Surrogate-model predictions

Compound & Method & Remark & Work of separation [J/m²] \\
\hline
fcc Co (110)/Y$_{3}$TaO$_{7}$ (110) interface & estimated r2SCAN+rVV10 & this method failed a lab check: work of separation & 1.58 \\